Machine-learning estimates, not calculations

Compound & Functional & Work of separation [J/m²] \\
\hline
Sc$_{2}$O$_{3}$ (100)/PbSe (100) & surrogate r²SCAN+rVV10 & 1.11 \\